To the reader: each result here is what a machine-learned model estimates the named functional would give, not a calculation or measurement. Some random noise has been added.

Within the ML-HSE06 approximation, the defect-pair binding energy for the As-on-Mg substitution with C on the O sublattice as its nearest neighbour in MgO (remark: all defects neutral) takes the value 6.7 eV.
The table lists the ML-HSE06 neutral-state binding energy for the nearest-neighbour pair of the Pd-on-Si substitution and P occupying one N site in Si3N4 (P63/m) as about 2.8 eV.
Question: For the nearest-neighbour configuration of the Bi_N substitutional defect and H at an interstitial site in bulk hexagonal BN, what is the binding energy (cost of moving the two defects far apart, all species neutral) in ML-HSE06? Answer: 1.2 eV.
Next is the nearest-neighbour configuration of the Mo_i defect and the V_Te defect in zinc-blende CdTe, where ML-HSE06 puts the binding energy (neutral pair relative to its separate neutral parts, positive if bound) at about 1.05 eV.
